Estimated by a model fitted to DFT

| Formula | System | Method | E_bind ((S_O–Y_Hf)′ formed from S_O^{×} + Y_Hf′, > 0 is attractive) [eV] |
|---|---|---|---|
| m-HfO2 | Y at the Hf position next to S at the O position | surrogate HSE06 | 0.21 |